# A fitted model's guesses for known or invented materials (not simulated directly)

With ML-GW (G0W0 from r2SCAN), we obtain for KTeO2F (No. 11) a predicted band-gap energy of 6.0 eV.
Calculations on KGd2BiO7 (No. 5) with ML-HSE yield a predicted band-gap energy of 2.8 eV.